Properties predicted by machine learning for known or invented materials (not simulated directly):

| crystal | space group | method | mean sound speed [km/s] |
|---|---|---|---|
| LaRhZn | Pnma, #62 | ML-DFT (r2SCAN) | 1.95 |
| Ba<sub>6</sub>Sn<sub>2</sub>O | P-3m1, #164 | ML-DFT (r2SCAN) | 1.92 |
| KLiSmPO<sub>5</sub> | P4/nmm, #129 | ML-DFT (r2SCAN) | 3.68 |
| HfV3Ga2 | Fmm2 | ML-DFT (r2SCAN) | 3.56 |
| Pt<sub>2</sub>AgAu<sub>2</sub> | P4/mbm, #127 | ML-DFT (r2SCAN) | 1.73 |
| ScZr<sub>2</sub>Rh<sub>9</sub> | P4/mmm, #123 | ML-DFT (r2SCAN) | 3.56 |
| Hf<sub>3</sub>Te<sub>4</sub> | C2/m, #12 | ML-r²SCAN+rVV10 | 2.27 |
| Ba<sub>3</sub>Mn<sub>6</sub>BeP<sub>6</sub>Ir<sub>4</sub> | P4<sub>2</sub>/n, #86 | ML-DFT (r2SCAN) | 2.75 |
| Ca2AlFe3Ge4 | P-4m2 | ML-DFT (r2SCAN) | 3.22 |
| Mn2AlGa3O8 | P-1 | ML-r²SCAN+rVV10 | 4.05 |
| SrHfIrO<sub>6</sub> | P312, #149 | ML-DFT (r2SCAN) | 2.76 |
| Sr<sub>6</sub>Cd<sub>5</sub> | Immm, #71 | ML-DFT (r2SCAN) | 1.90 |
| YScPt<sub>4</sub>Al<sub>2</sub> | P-6m2, #187 | ML-DFT (r2SCAN) | 2.41 |
| SrPd<sub>4</sub>ZnIn<sub>2</sub> | R-3m, #166 | ML-DFT (r2SCAN) | 1.66 |
| Hf<sub>2</sub>ZrC<sub>3</sub> | P-3m1, #164 | ML-DFT (r2SCAN) | 4.67 |
| AsP<sub>5</sub> | P2<sub>1</sub>/m, #11 | ML-DFT (r2SCAN) | 3.24 |
| CaTa<sub>3</sub>(PO<sub>4</sub>)<sub>6</sub> | Pmn2<sub>1</sub>, #31 | ML-r²SCAN+U | 3.39 |
| Au<sub>3</sub>Ir<sub>2</sub> | P-3m1, #164 | ML-DFT (r2SCAN) | 1.71 |
| tetragonal As2 Pd2 Sm1 | I4/mmm | ML-DFT (r2SCAN) | 2.24 |
| HfZrNiP | P2<sub>1</sub>/m, #11 | ML-DFT (r2SCAN) | 3.70 |
| PdNaCrO<sub>6</sub> | P4<sub>2</sub>nm, #102 | ML-DFT (r2SCAN) | 3.01 |
| TaAgRu<sub>6</sub>O<sub>2</sub> | P-62m, #189 | ML-DFT (r2SCAN) | 3.56 |
| LaH<sub>2</sub> | Fm-3m, #225 | ML-DFT (r2SCAN) | 3.02 |
| Ca<sub>3</sub>PrSn<sub>2</sub>B<sub>2</sub>Rh<sub>6</sub> | P-4m2, #115 | ML-DFT (r2SCAN) | 2.74 |